ML-r²SCAN+rVV10 predicts that amorphous Nb-Ta-W-O (cation ratio Nb:Ta:W = 52:32:16) (remark: a learned potential made the glass) has a Young's modulus E of 61 GPa.
ML-DFT-r2SCAN gives Zr2O2Te (space group P-3m1, trigonal) an estimated band-gap energy of 0.00 eV.
ML-r²SCAN+rVV10 predicts that Ba2MnS4 (space group Pnma) has a heat of formation of -1.72 eV per atom.
ML-DFT-r2SCAN gives Ge and Cu on each other's sites in ScCuGe (space group Pnma) (charge: 0) an antisite pair formation energy (nearby sites) of 1.64 eV.
ML-r²SCAN+rVV10 on a learned potential's paths predicts that migration of the platinum interstitial in Pt2SbTe (space group P4/mmm, tetragonal) (path: the easiest) has a migration energy of 0.74 eV.
ML-HSE06 on a learned potential's paths predicts that oxygen vacancy migration in NO2 (space group Pnma, orthorhombic) (ion charge: -2, path: the easiest) has a migration energy of 0.60 eV.
ML-r²SCAN+rVV10 with HSE06 band edges gives Zn(0001) on SrF2(111) (fluorite structure) a ΦBn of 3.39 eV.
ML-r²SCAN+rVV10 predicts that ordered Mg0.5Cd0.5P2(100) surface (space group F222, orthorhombic) has an ionisation energy of 4.78 eV.
ML-DFT-r2SCAN predicts that Ba3CrN4 (space group Pmn2_1, orthorhombic) has an effective hole mass of 1.77 m0.
ML-DFT-r2SCAN predicts that Th2MoO5(03-32) surface (space group P321, trigonal) has an ionisation energy of 3.32 eV.
ML-GW (G0W0 from r²SCAN) gives Rb3AuO (space group Pm-3m, cubic) an estimated band-gap energy of 1.49 eV.
ML-r²SCAN with hybrid band edges gives the interface between amorphous Hf0.9Ga0.1O1.95 and GaN (remark: a learned potential made the glass; this method failed a lab check) an electron injection barrier of 1.82 eV.
ML-DFT-r2SCAN gives MgHgSi2P4 (space group I-4) (at 300 K) a κL (isotopically pure) of 6.7 W/m-K.
ML-r²SCAN with hybrid band edges gives amorphous Tb0.9Ta0.1O1.37N0.15 on GaN (remark: a learned potential made the glass; this method failed a lab check; 4f levels left out) an electron injection barrier of 1.40 eV.
ML-DFT-r2SCAN gives amorphous La-Pb-Y-O (cation ratio La:Pb:Y = 49:40:11) (remark: a learned potential made the glass) a zero-frequency dielectric constant of 21.2.
ML-r²SCAN+rVV10 with HSE06 band edges predicts that Fm-3m KI(100) on Fm-3m SnTe(100) has a band offset VBM(film) − VBM(substrate) of -2.45 eV.
ML-DFT-r2SCAN predicts that crystalline Cr3AlN4 on amorphous Al2O3 with 7 O/nm² between them (remark: a learned potential made the glass) has a work of adhesion Wad for rigid separation of 2.99 J/m².
ML-r²SCAN with HSE06 band edges gives F on O's site in GeO2 (space group P42/mnm) (remark: further charges may be stable) a (+/0) level relative to the valence band maximum of 3.73 eV.
ML-DFT-r2SCAN predicts that amorphous Ta-Hf-Nb-O (cation ratio Ta:Hf:Nb = 68:16:16) (remark: a learned potential made the glass) has a zero-frequency dielectric constant of 19.1.
ML-DFT-r2SCAN gives Zr3Ag2Al7 (space group F-43m, cubic) an estimated band-gap energy of 0.00 eV.
ML-r²SCAN+rVV10 gives amorphous antimony-phosphorus-tellurium (26 at.% Sb, 24 at.% P and 50 at.% Te) (remark: a learned potential made the glass) a formation energy per atom (E_form) of 0.07 eV per atom.
ML-DFT-HSE06 predicts that Na2AgScBr6 (space group P-1, triclinic) has an estimated band-gap energy of 3.73 eV.
an ML model of a dielectric-dependent hybrid with spin–orbit coupling predicts that the junction between KNbO3 and KTaxNb1−xO3 (x = 0.25), (001) orientation, at the in-plane lattice constant of CaZr0.75Ti0.25O3 (remark: this method failed a lab check) has a band offset CBM(second layer) − CBM(first layer) of 0.08 eV.
ML-DFT-r2SCAN predicts that LaTa in contact with amorphous ZrO2 (remark: a learned potential made the glass) has a work of adhesion Wad for rigid separation of 3.37 J/m².